Surrogate-model predictions

ML-estimated r²SCAN+rVV10 predicts that Ta2C(01-11) covered by fcc Co(100) has a work of separation of 4.4 J/m².
ML-estimated r²SCAN+rVV10 gives NiSb2(010) covered by PdCoO2(01-12) a work of separation of 1.14 J/m².
ML-estimated r²SCAN+rVV10 predicts that F-43m ScPtSb(110) on I41/amd YPO4(100) has a work of separation of 1.33 J/m².
ML-estimated r²SCAN+rVV10 predicts that cubic ZrO2(110) covered by Pt(100) (remark: this method failed a lab check: work of separation) has a work of separation of 1.54 J/m².